{"compound": "P63/mmc Zr3Al3C5(0001) on R-3m GeSb2Te4(0001)", "method": "ML-r2SCAN+rVV10 with HSE06 band edges", "remark": "this method failed a lab check", "electron barrier [eV]": -0.2}
{"compound": "tetragonal B4 C3 Ni4 Pr3", "space_group": "I4/mmm, no. 139", "system": "neutral C vacancy, C-rich", "method": "ML-r²SCAN", "formation energy [eV]": 0.8}